Estimates for ideal, clean interfaces

With surrogate r²SCAN+rVV10, we obtain for the orthorhombic PtSi(100)/rhombohedral RbSmO<sub>2</sub>(0001) interface (remark: this method failed a lab check: work of separation) an ideal work of separation of 0.8 J m-2.
Calculations on the cubic RuAl(100)/orthorhombic Cu<sub>3</sub>Sn(021) interface with surrogate r²SCAN+rVV10 yield an ideal work of separation of 3.9 J m-2.
With surrogate r²SCAN+rVV10, we obtain for P21/m Nb2Se3(10-1) on P4/nmm ZrSiSe(001) an ideal work of separation of 0.3 J m-2.
With surrogate r²SCAN+rVV10, we obtain for the Cd(0001)/WB(112) interface (remark: this method has passed no lab check, and failed one on pairs that react) an ideal work of separation of 1.7 J m-2.
With surrogate r²SCAN+rVV10, we obtain for Ibam Ba2ZnAs2(010) on Fm-3m LiI(100) an ideal work of separation of 0.4 J m-2.
Calculations on the orthorhombic AlO<sub>2</sub>H(100)/tetragonal NdOCl(001) interface with surrogate r²SCAN+rVV10 yield an ideal work of separation of 0.3 J m-2.
With surrogate r²SCAN+rVV10, we obtain for the rhombohedral PdCoO<sub>2</sub>(01-12)/cubic AgI(110) interface (remark: this method failed a lab check: work of separation) an ideal work of separation of 0.6 J m-2.
Calculations on the hexagonal YB<sub>2</sub>(10-11)/tetragonal AlInAs<sub>2</sub>(100) [zincblende (110)] interface with surrogate r²SCAN+rVV10 (remark: this method failed a lab check: work of separation) yield an ideal work of separation of 1.7 J m-2.
With surrogate r²SCAN+rVV10, we obtain for R32 Ni3Se2(10-11) on I41/amd ZrSiO4(110) (remark: this method failed a lab check: work of separation) an ideal work of separation of 0.4 J m-2.
Calculations on the orthorhombic CaNb<sub>2</sub>O<sub>6</sub>(010)/cubic CaF<sub>2</sub>(110) interface with surrogate r²SCAN+rVV10 yield an ideal work of separation of 1 J m-2.
With surrogate r²SCAN+rVV10, we obtain for F-43m CdS(110) on Fd-3m ZnAl2O4(110) an ideal work of separation of 1 J m-2.
With surrogate r²SCAN+rVV10, we obtain for Fm-3m Th(110) on Cmc21 MoP2(111) an ideal work of separation of 2.9 J m-2.
With surrogate r²SCAN+rVV10, we obtain for Ir(001) on Y-ended YB2(11−21) (aluminium diboride structure) (remark: this method has passed no lab check, and failed one on pairs that react) an ideal work of separation of 4 J m-2.
With surrogate r²SCAN+rVV10, we obtain for the tetragonal Nb<sub>5</sub>Ge<sub>3</sub>(110)/hexagonal Ti<sub>2</sub>GaN(0001) interface an ideal work of separation of 4.6 J m-2.
Calculations on the cubic FeS<sub>2</sub>(100)/rhombohedral NaLuS<sub>2</sub>(10-14) interface with surrogate r²SCAN+rVV10 yield an ideal work of separation of 0.9 J m-2.
With surrogate r²SCAN+rVV10, we obtain for the K(110)/Ti-terminated Ti<sub>5</sub>Si<sub>3</sub>(10−11) interface (remark: this method has passed no lab check, and failed one on pairs that react) an ideal work of separation of 0.9 J m-2.